| Crystal | Space group | Functional | Largest squared thickness coupling factor [%] |
|---|---|---|---|
| Ga2Zn3SeS8 | P-62m | ML-DFT (r2SCAN) | 0.63 |
| AgInSiSe4 | I-4 | ML-r²SCAN+rVV10 and r²SCAN | 0.97 |
| CaSnSi3O9 | P-6c2 | ML-DFT (r2SCAN) | 0.15 |
| CdAg2GeSe2S2 | C2 | ML-DFT (r2SCAN) | 1.31 |